# Approximate values from a learned model for known or invented materials

SrNi2Ba (space group #59) by ML-r²SCAN → v_m 1.71 km/s
Pt4Sc3Si (space group #47) by ML-r²SCAN → v_m 2.32 km/s
Sn2Ni4BaCa (space group #187) by ML-r²SCAN → v_m 2.41 km/s
Sb2CoSe2O14Te2 (space group #2) by ML-r2SCAN+U → v_m 2.38 km/s